At the ML-DFT-r2SCAN level, the zirconium gallium nickel phosphide Zr<sub>4</sub>GaNi<sub>2</sub>P (space group Cm) shows a resistivity times mean free path along worst axis of 32.3 ×10⁻¹⁶ Ω m².
According to ML-DFT-r2SCAN, Ca2Pd4InSi3 (space group P-4m2) has a resistivity times mean free path along worst axis of 21.4 ×10⁻¹⁶ Ω m².
At the ML-DFT-r2SCAN level, BaIrBi<sub>3</sub> intermetallic (space group Pmn2<sub>1</sub>) shows a resistivity times mean free path along worst axis of 33.1 ×10⁻¹⁶ Ω m².
According to ML-DFT-r2SCAN, La8In3GaFe3Sn (space group R3m) has a resistivity times mean free path along worst axis of 49.8 ×10⁻¹⁶ Ω m².
According to ML-DFT-r2SCAN, Y<sub>2</sub>PdMg intermetallic (space group P2<sub>1</sub>/m) has a resistivity times mean free path along worst axis of 26.7 ×10⁻¹⁶ Ω m².
According to ML-DFT-r2SCAN, TaPd<sub>2</sub>Zn intermetallic (space group P4/mmm) has a resistivity times mean free path along worst axis of 11.8 ×10⁻¹⁶ Ω m².
At the ML-DFT-r2SCAN level, the niobium iron boride NbFeB<sub>4</sub> (space group P6/mmm) shows a resistivity times mean free path along worst axis of 39.3 ×10⁻¹⁶ Ω m².
At the ML-DFT-r2SCAN level, Cu<sub>5</sub>HfPd<sub>4</sub> intermetallic (space group P4/mmm) shows a resistivity times mean free path along worst axis of 26.1 ×10⁻¹⁶ Ω m².
At the ML-DFT-r2SCAN level, In<sub>2</sub>RhGa intermetallic (space group P6<sub>3</sub>/mmc) shows a resistivity times mean free path along worst axis of 20.8 ×10⁻¹⁶ Ω m².
According to ML-DFT-r2SCAN, Y<sub>5</sub>Ta<sub>4</sub>Sn intermetallic (space group P4/mmm) has a resistivity times mean free path along worst axis of 55 ×10⁻¹⁶ Ω m².
According to ML-DFT-r2SCAN, Nb<sub>2</sub>IrPt<sub>5</sub> intermetallic (space group Amm2) has a resistivity times mean free path along worst axis of 24.8 ×10⁻¹⁶ Ω m².
According to ML-DFT-r2SCAN, the nickel cadmium zinc boride Ni<sub>6</sub>CdZnB<sub>4</sub> (space group P6<sub>4</sub>22) has a resistivity times mean free path along worst axis of 32.2 ×10⁻¹⁶ Ω m².
At the ML-DFT-r2SCAN level, Ti<sub>2</sub>PdB<sub>2</sub>Ga<sub>2</sub> (space group R-3m) shows a resistivity times mean free path along worst axis of 28.9 ×10⁻¹⁶ Ω m².
At the ML-DFT-r2SCAN level, Mg<sub>2</sub>Cu<sub>3</sub>Zn<sub>2</sub> intermetallic (space group C2/m) shows a resistivity times mean free path along worst axis of 11.5 ×10⁻¹⁶ Ω m².
According to ML-DFT-r2SCAN, the titanium vanadium boride TiV<sub>2</sub>B<sub>2</sub> (space group P4/mbm) has a resistivity times mean free path along worst axis of 11.8 ×10⁻¹⁶ Ω m².
According to ML-DFT-r2SCAN, the calcium copper indium boride Ca<sub>2</sub>CuIn<sub>4</sub>B<sub>4</sub> (space group Fmmm) has a resistivity times mean free path along worst axis of 30.1 ×10⁻¹⁶ Ω m².
At the ML-DFT-r2SCAN level, the barium iron carbide BaFe<sub>4</sub>C<sub>2</sub> (space group Cmmm) shows a resistivity times mean free path along worst axis of 62 ×10⁻¹⁶ Ω m².
According to ML-DFT-r2SCAN, the iron iridium telluride FeIrTe<sub>4</sub> (space group P2<sub>1</sub>/c) has a resistivity times mean free path along worst axis of 60 ×10⁻¹⁶ Ω m².
According to ML-DFT-r2SCAN, Mg8Zn2Ga3 (space group Cmmm) has a resistivity times mean free path along worst axis of 19.5 ×10⁻¹⁶ Ω m².
According to ML-DFT-r2SCAN, the vanadium platinum germanide V<sub>5</sub>Pt<sub>6</sub>Ge (space group Immm) has a resistivity times mean free path along worst axis of 35.0 ×10⁻¹⁶ Ω m².
According to ML-DFT-r2SCAN, TaNiRuIr intermetallic (space group Pmmm) has a resistivity times mean free path along worst axis of 13.1 ×10⁻¹⁶ Ω m².
At the ML-r2SCAN+rVV10 level, BaCuBi<sub>3</sub> intermetallic (space group Pmn2<sub>1</sub>) shows a resistivity times mean free path along worst axis of 29.7 ×10⁻¹⁶ Ω m².
At the ML-DFT-r2SCAN level, Ta<sub>2</sub>FeCr intermetallic (space group P4/mmm) shows a resistivity times mean free path along worst axis of 14.6 ×10⁻¹⁶ Ω m².
According to ML-DFT-r2SCAN, Sm2Ga14Pt3Au15 (space group P4/mmm) has a resistivity times mean free path along worst axis of 26.6 ×10⁻¹⁶ Ω m².
At the ML-DFT-r2SCAN level, Zr<sub>2</sub>IrCu<sub>16</sub> intermetallic (space group R3m) shows a resistivity times mean free path along worst axis of 17.6 ×10⁻¹⁶ Ω m².
At the ML-DFT-r2SCAN level, Ti<sub>6</sub>Cr<sub>5</sub>Te<sub>3</sub>MoPt<sub>3</sub> (space group Cmmm) shows a resistivity times mean free path along worst axis of 73 ×10⁻¹⁶ Ω m².
At the ML-DFT-r2SCAN level, Al<sub>2</sub>CoCuMo<sub>8</sub> intermetallic (space group C2/m) shows a resistivity times mean free path along worst axis of 26.1 ×10⁻¹⁶ Ω m².
At the ML-r2SCAN+rVV10 level, La8Cu5As6Se5 (space group P21212) shows a resistivity times mean free path along worst axis of 266 ×10⁻¹⁶ Ω m².
At the ML-r2SCAN+rVV10 level, Eu<sub>6</sub>SbTe<sub>2</sub>Ho<sub>3</sub> (space group C2/m) shows a resistivity times mean free path along worst axis of 121 ×10⁻¹⁶ Ω m².
According to ML-DFT-r2SCAN, NbSi (space group Pnma) has a resistivity times mean free path along worst axis of 13.7 ×10⁻¹⁶ Ω m².
According to ML-DFT-r2SCAN, CaMg<sub>4</sub>Ag<sub>2</sub> intermetallic (space group P4<sub>2</sub>/mnm) has a resistivity times mean free path along worst axis of 16.1 ×10⁻¹⁶ Ω m².
According to ML-DFT-r2SCAN, Ti<sub>6</sub>TaAl<sub>3</sub> intermetallic (space group P2<sub>1</sub>/m) has a resistivity times mean free path along worst axis of 50.0 ×10⁻¹⁶ Ω m².